Machine-learning estimates, not calculations

diamond-cubic carbon, Si interstitial migration, 2+ charge state by ML-r2SCAN meta-GGA → migration barrier 2.56 eV
zinc telluride, diffusion of Zn-site Sc via Zn vacancies, 1- charge state by ML-r2SCAN meta-GGA → migration barrier 1.32 eV
tetragonal zirconium oxide, Ga interstitial migration, 3+ charge state by ML-predicted r2SCAN meta-GGA → migration barrier 1.91 eV
cadmium(II) telluride, Zr_Cd–C_i pair by estimated HSE06 hybrid DFT → complex binding energy (positive = bound) for Zr_Cd^0 + C_i^0 ⇌ (Zr_Cd-C_i)^0 0.66 eV
beta-trisilicon tetranitride (space group P63/m, hexagonal), Mn_Si–O_N pair by ML-HSE06 hybrid DFT → complex binding energy (positive = bound) for Mn_Si^0 + O_N^1+ ⇌ (Mn_Si-O_N)^1+ 0.56 eV
β-gallia (space group C2/m, monoclinic), B_Ga–Si_Ga pair by estimated HSE06 hybrid DFT → complex binding energy (positive = bound) for B_Ga^1+ + Si_Ga^1+ ⇌ (B_Ga-Si_Ga)^2+ -0.13 eV
wurtzite GaN (space group P63mc), Cd on Ga's site next to N on Ga's site by ML-predicted HSE06 hybrid DFT (remark: shallow levels aren't counted) → E(1+/0) - E_VBM 1.35 eV
zinc monoselenide, Al_Zn–P_Zn pair by estimated HSE06 hybrid DFT → complex binding energy (positive = bound) for Al_Zn^1+ + P_Zn^1+ ⇌ (Al_Zn-P_Zn)^2+ -0.15 eV
molybdenite (molybdenum(IV) sulfide) (space group P63/mmc, hexagonal), Ca_Mo–Vac_S pair by ML-predicted HSE06 hybrid DFT (remark: shallow levels aren't counted) → E(1−/2−) - E_VBM 0.92 eV
metallic rhodium, He interstitial migration by surrogate r2SCAN meta-GGA → migration barrier 0.4 eV
bixbyite indium sesquioxide (space group Ia-3, cubic), Fe_In–C_i pair by ML-HSE06 hybrid DFT (remark: shallow levels aren't counted) → E(4+/3+) - E_VBM 0.56 eV
indium gallium zinc oxide (space group P2/m, monoclinic), Mn_In–W_Zn pair, an ordered alloy by ML-estimated HSE06 hybrid DFT (remark: shallow levels aren't counted) → E(2+/1+) - E_VBM 2.71 eV
alpha-quartz silicon(IV) oxide (space group P3221, trigonal), Ca_Si–Se_O pair by surrogate HSE06 hybrid DFT → complex binding energy (positive = bound) for Ca_Si^0 + Se_O^0 ⇌ (Ca_Si-Se_O)^0 3.86 eV
BN (space group F-43m), Ti on B's site next to interstitial Cl by ML-estimated HSE06 hybrid DFT → complex binding energy (positive = bound) for neutral pair from neutral constituents 1.91 eV
monoclinic HfO2 (space group P21/c), Sn on Hf's site next to interstitial Na by ML-predicted HSE06 hybrid DFT (remark: shallow levels aren't counted) → E_CBM - E(1+/1−) 1.43 eV
diamond cubic Si (space group Fd-3m), P on Si's site next to interstitial vanadium (V, which isn't a vacancy) by ML-predicted HSE06 hybrid DFT → complex binding energy (positive = bound) for P_Si^1+ + vanadium_i^0 + e⁻ ⇌ (P_Si-vanadium_i)^0 0.51 eV
orthorhombic disilicon dinitride oxide, diffusion of N-site Cl via N vacancies, 3+ charge state by ML-predicted HSE06 hybrid DFT → migration barrier 4.63 eV
gallium monophosphide, diffusion of P-site Se via P vacancies, 2- charge state by estimated r2SCAN meta-GGA → migration barrier 3.07 eV
MgO (space group Fm-3m), As on O's site next to Ti on Mg's site by ML-HSE06 hybrid DFT → complex binding energy (positive = bound) for As_O^2+ + Ti_Mg^2+ ⇌ (As_O-Ti_Mg)^4+ -0.91 eV
copper, diffusion of Cu-site Bi via Cu vacancies by ML-r2SCAN meta-GGA → migration barrier 0.94 eV
α-beryllium monoxide, P_O–C_i pair by surrogate HSE06 hybrid DFT (remark: shallow levels aren't counted) → E(3+/2+) - E_VBM 2.38 eV
indium monophosphide, P_In–W_In pair by ML-HSE06 hybrid DFT → complex binding energy (positive = bound) for Fermi energy at the valence band edge -1.25 eV
zinc monoxide, F_O–C_i pair by ML-HSE06 hybrid DFT → complex binding energy (positive = bound) for Fermi energy at the valence band edge -1.1 eV
hexagonal lanthanum(III) oxide, Al_La–Fe_i pair by estimated HSE06 hybrid DFT → complex binding energy (positive = bound) for Al_La^0 + Fe_i^1+ ⇌ (Al_La-Fe_i)^1+ 0.63 eV